These calculated values have been blurred a little, so none is exact

Q: What does approximate HSE06 give for a Sc_Hf substitution paired with an extra, interstitial H atom in polar orthorhombic HfO2?
A: The Fermi-level-dependent binding energy at the conduction band's bottom is 0.17 eV.